Approximate values from a learned model:

Calculations on a neutral Va$_{Rh}$ center in tetragonal CrAuRh$_{6}$ in P4/mmm, #123 (at the Rh-rich extreme) with ML-DFT-r2SCAN yield a variation of the total magnetic moment of 0.14 Bohr magnetons.

With ML-DFT-r2SCAN, we obtain for trigonal K$_{2}$Pu(PO$_{4}$)$_{2}$ in P$\bar{3}$, #147 a hole effective mass in the ab plane of 13.0 mₑ.

Calculations on tetragonal ZnW$_{2}$Ir$_{3}$ in P4/mmm, #123 with ML-DFT-r2SCAN yield a minimum unscreened plasma energy over polarizations of 5.76 eV.

Calculations on rhombohedral NbAl$_{4}$GaMo$_{8}$ in R3m, #160 with ML-DFT-r2SCAN yield an abs(P(E$_{F}$)) of 3.2 %.

Calculations on SmMn2Sb2 in P21/m with ML-DFT-r2SCAN (remark: 4f moments left out) yield a saturation magnetization of 0.003 T.

With ML-r²SCAN+rVV10, we obtain for a film of monoclinic HfO$_{2}$(11$\bar{1}$) on hexagonal MgTe(10$\bar{1}$0) an interfacial dipole energy of -1.10 eV.

Calculations on Mn2Pd4SnBa in R-3m with ML-DFT-r2SCAN yield a cohesive energy of the solid of 4.06 eV atom⁻¹.

With ML-DFT-r2SCAN, we obtain for Mg6SnS8 in Fm-3m (at 300 K) a phonon thermal conductivity for a grain size of 100 nm of 2.89 W/m·K.

With ML-r²SCAN+rVV10 with HSE06 band edges, we obtain for the orthorhombic FeAs$_{2}$(010)/orthorhombic Zn$_{2}$SnO$_{4}$(001) [spinel (100)] heterointerface a band offset CBM(FeAs$_{2}$) − CBM(Zn$_{2}$SnO$_{4}$) of 0.19 eV.

Calculations on Zr6Sc4Co15Pd5 in P42/mnm with ML-DFT-r2SCAN yield an elastic modulus of 168 GPa.

Calculations on monoclinic SrMg$_{2}$Co$_{4}$AgF$_{16}$ in C2/m, #12 with ML-r²SCAN+U and HSE06 yield an electronic polarizability of 23.4 Å³ per formula unit.

With ML-r²SCAN+rVV10, we obtain for R-3m NaScO2(0001) on Pbca PdSe2(001) an interfacial dipole energy of -2.55 eV.

With an ML model of an independent-particle absorption spectrum (r²SCAN+rVV10, shifted to HSE06's gap), we obtain for BaPrAuS3 in Cmcm a birefringence Δn at 589 nm of 0.100.

Calculations on trigonal Sc$_{2}$S in P$\bar{3}$m1, #164 with ML-DFT-r2SCAN yield a solar absorptance α$_{s}$ (opaque) of 53.4 %.

Calculations on Y2Al3Ge2 in R-3 with ML-DFT-r2SCAN yield an elastic modulus c$_{44}$ of 61.7 GPa.

Calculations on Zn4Te3Se in P-43m (at 300 K) with ML-r²SCAN+rVV10 yield a 50% quantile of the κ$_{L}$-weighted phonon frequency distribution of 35.0 cm^-1.

Calculations on I4/mmm WSi2(101) on I-42d CuGaSe2(101), fit 2 with ML-r²SCAN+rVV10 yield a shortest film–substrate distance of 2.28 Å.

Calculations on monoclinic SiPd$_{2}$Ru$_{7}$ in P2/m, #10 with ML-r²SCAN+rVV10 yield a cohesive energy of the solid of 5.98 eV atom⁻¹.

With ML-r²SCAN+rVV10, we obtain for a neutral Va$_{Ge}$ center in tetragonal Be$_{2}$AuGe$_{5}$As$_{2}$S$_{2}$ in P$\bar{4}$m2, #115 a vacancy-induced change in total magnetic moment of -0.005 Bohr magnetons.

Calculations on an erbium dihydride contact on zinc oxide (000-1) with ML-r²SCAN with HSE06 band edges (remark: this method failed a lab check; 4f levels left out) yield a hole injection barrier of 2.52 eV.

Calculations on a (010)-oriented surface of orthorhombic Ca$_{2}$YAlS$_{5}$ in Cmc2$_{1}$, #36 with ML-DFT-r2SCAN yield an offset of occupied surface levels above the VB edge of 0.91 eV.

With ML-r²SCAN+rVV10, we obtain for cubic Y$_{2}$AgTiSe$_{4}$ in P$\bar{4}$3m, #215 an estimated volume deformation potential of the band gap a$_{V}$ of 1.00 eV.

Calculations on monoclinic Mg$_{3}$Rh$_{2}$Ga$_{4}$ in C2/m, #12 with ML-DFT-r2SCAN yield an elastic modulus c$_{11}$ of 144 GPa.

Calculations on triclinic CaYAlHfO$_{6}$ in P$\bar{1}$, #2 with ML-r²SCAN + spin-orbit coupling yield a valence-band spin-splitting strength α$_{v}$ of 0.0000 eV Å.

Calculations on monoclinic Ba$_{2}$Co$_{3}$Te$_{10}$ in C2/m, #12 with ML-r²SCAN+U yield a d ln M/d ln V of 2.08.

With ML-r²SCAN+rVV10, we obtain for rhombohedral Cd$_{4}$O$_{3}$Se in R3m, #160 an elastic modulus c$_{12}$ of 82 GPa.

With ML-r²SCAN+rVV10 shifted to the HSE06 gap, we obtain for monoclinic Na$_{2}$PSe$_{2}$S in C2/m, #12 a refractive index along the c axis at 589 nm of 2.24.

With ML-DFT-r2SCAN, we obtain for tetragonal V$_{5}$Al$_{3}$ in I4/mmm, #139 an absorptive part of the interband relative permittivity at 3 eV of 19.7.

With ML-r²SCAN+rVV10 with HSE06 band edges, we obtain for a Va$_{Se}$ center in monoclinic Al$_{4}$GeSe$_{7}$ in Pc, #7 (at the allowed chemical potentials that minimize its formation energy) (remark: further charges may be stable) a charge-state +2 formation energy (E$_{F}$ at the VB maximum) of 0.19 eV.

Calculations on MnP3O9 in P-1 with ML-r²SCAN+U yield a max. atomic moment of 3.23 Bohr magnetons.

With ML-DFT-r2SCAN, we obtain for Au7Mg3 in C2/m an A$_{U}$ of 2.17.

Calculations on orthorhombic Zr$_{2}$Zn$_{2}$Al in Cmmm, #65 with ML-DFT-r2SCAN yield a color coordinate L* of 77.1.